Estimated by a model fitted to DFT

We ran estimated r²SCAN+rVV10 on Pm-3m BaSnO3(110) on Pnma CaSnO3(001) and found that its work of separation (WoS) is 3.18 J m⁻².
When Cd(0001) on Sr-ended SrSnO3(010) (orthorhombic perovskite structure) is calculated with estimated r²SCAN+rVV10 (remark: this method failed a lab check: a work of adhesion's change between two substrates), the interfacial cleavage energy is 0.68 J m⁻².
When Sc(0001) in contact with Hf-terminated aluminium diboride-structured HfB2(0001) is calculated with estimated r²SCAN+rVV10 (remark: this method has passed no lab check, and failed one on pairs that react), the interfacial cleavage energy is 3.71 J m⁻².
When the tetragonal Zr2Ni(110)/α-Ti3AlC2(0001) interface is calculated with estimated r²SCAN+rVV10, the work of separation (WoS) is 3.8 J m⁻².
When Pm-3m NiAl(110) on P-31c Ti3O(10-11) is calculated with estimated r²SCAN+rVV10, the work of separation (WoS) is 3.25 J m⁻².
When P42/mnm IrO2(110) on P63/mmc CuS(0001) is calculated with estimated r²SCAN+rVV10, the work of separation (WoS) is 1.49 J m⁻².
We ran estimated r²SCAN+rVV10 on the orthorhombic Ag3Sn(001)/rhombohedral RbHoO2(0001) interface (remark: this method failed a lab check: work of separation) and found that its work of separation (WoS) is 0.4 J m⁻².
When the trigonal Ta2C(10-10)/cubic PbSe(110) interface is calculated with estimated r²SCAN+rVV10 (remark: this method failed a lab check: work of separation), the work of separation (WoS) is 2.42 J m⁻².
When the orthorhombic BaB2Se6(001)/tetragonal AlInP2(100) [zincblende (110)] interface is calculated with estimated r²SCAN+rVV10, the work of separation (WoS) is 0.55 J m⁻².
When the cubic Co2MnGa(110)/tetragonal AgIn5Se8(001) interface is calculated with estimated r²SCAN+rVV10 (remark: this method failed a lab check: work of separation), the work of separation (WoS) is 1.32 J m⁻².
We ran estimated r²SCAN+rVV10 on C2/m AlNbO4(20-1) on P-3m1 Sm2O2S(01-11) and found that its work of separation (WoS) is 1.11 J m⁻².
We ran estimated r²SCAN+rVV10 on Pm-3m Ti3AlC(100) on R-3m HgIn(10-14) and found that its work of separation (WoS) is 2 J m⁻².
When F-43m InP(110) on R-3m RbTbS2(10-14) is calculated with estimated r²SCAN+rVV10, the work of separation (WoS) is 0.58 J m⁻².
We ran estimated r²SCAN+rVV10 on Pd(001) in contact with B-type pentoxide-structured Ta2O5(111) (remark: this method failed a lab check: a work of adhesion's change between two substrates) and found that its interfacial cleavage energy is 1.11 J m⁻².
When the tetragonal MgF2(110)/antifluorite Na2O(110) interface is calculated with estimated r²SCAN+rVV10, the work of separation (WoS) is 0.64 J m⁻².
When Im-3m Nb(110) on P-3m1 Li2CeP2(0001) is calculated with estimated r²SCAN+rVV10 (remark: this method failed a lab check: work of separation), the work of separation (WoS) is 2.02 J m⁻².
We ran estimated r²SCAN+rVV10 on the orthorhombic ScSi(111)/hexagonal Tm(0001) interface and found that its work of separation (WoS) is 2.49 J m⁻².
When P63/mmc Tm(0001) on R-3m Ti5Al2C3(0001) is calculated with estimated r²SCAN+rVV10, the work of separation (WoS) is 3.2 J m⁻².
We ran estimated r²SCAN+rVV10 on the body-centered tetragonal In(001)/monoclinic LaVO4(010) interface (remark: this method failed a lab check: work of separation) and found that its work of separation (WoS) is 0.42 J m⁻².